ML-r2SCAN predicts that the V$_{\mathrm{Sr}}^{0}$ defect in orthorhombic Sr$_4$Mo$_4$O$_{11}$ [Pba2, #32] (Sr-rich) has a formation energy of 4.47 eV.

ML-r2SCAN predicts that a neutral N vacancy in ThNI [Pnma] (N-rich) has a formation energy of 4.49 eV.

ML-r2SCAN predicts that the Vac$_{\mathrm{Si}}^{0}$ defect in tetragonal Ti$_2$VSi$_2$ [P4/mbm, #127] (Si-rich) has a formation energy of 3.55 eV.

ML-r2SCAN predicts that the V$_{\mathrm{Se}}^{0}$ defect in rhombohedral Cd$_3$Al$_2$Se$_6$ [R3, #146] (Se-rich) has a formation energy of 2.48 eV.